Source of all values: a machine-learned model estimating the named method's output, not calculations or measurements. Some random noise has been added.

Our ML-r2SCAN+rVV10 estimate of the impurity-modified work of separation for RuAl(110) deposited over C at 0.58 monolayer coverage on fluorite-structured CaF2(110) (remark: this method failed a lab check: a work of adhesion's change between two substrates) is 0.7 J m⁻².
The solute segregation energy (energy with the dopant at its preferred interface site less that with it in the semiconductor) for one Cr atom in an interstitial position at the plane of contact between a-SiO1.22N0.52 and Si(001) (remark: an idealized interface; a learned potential made the glass), according to ML-DFT-r2SCAN, is 0.5 eV.
Result for the Mn interstitial trapped by a dopant-vacancy complex of composition SbV in Ge, ML-DFT-HSE06 level, incremental binding energy (separate cluster and interstitial minus the combined complex, all neutral): 3.4 eV.
In this work, the relaxed film-substrate work of separation for an overlayer of TiAl(101) on HfO2(001) (tetragonal zirconia type) with 6.5 atoms of H per square nanometre at the buried interface (remark: this method failed a lab check: a work of adhesion's change between two substrates) at the ML-r2SCAN+rVV10 level is 1.1 J m⁻².
Entry for a single Na interstitial at an interface site in the Ni3B/Si(110) stack (remark: an idealized interface): ML-DFT-r2SCAN solute segregation energy (energy with the dopant at its preferred interface site less that with it in the semiconductor) = -1.9 eV.
For reference, the ML-DFT-HSE06 binding energy (positive if they attract) (between neutral defects) for a pair made of a Se dopant on a N site and the Ta interstitial in wurtzite GaN (P6<sub>3</sub>mc, No. 186) is about -0.3 eV.
Density functional theory with ML-DFT-HSE06 puts the complex binding energy for neutral defects (isolated defects minus complex) for P on Si's site next to interstitial Pd in 3C-SiC (F-43m) at about 1.3 eV.
Our ML-DFT-HSE06 estimate of the binding energy Eb for neutral defects (positive if bound) for the Pt_i-Au_i associate in α-tin monoxide (P4/nmm, #129) is 0.9 eV.
Using ML-DFT-r2SCAN, we find that the segregation energy (dopant energy at the best interface site minus that inside the semiconductor) for Mg substituting for Ge at the interface that Ge(001) forms with ErSi (CrB type) (remark: an idealized interface) is about -1.8 eV.
For the pairing energy (neutral pair from neutral constituents, isolated defects minus complex) for a defect pair of Ga-site vanadium and an Al interstitial in gallium phosphide, the ML-DFT-HSE06 value is 1.94 eV.
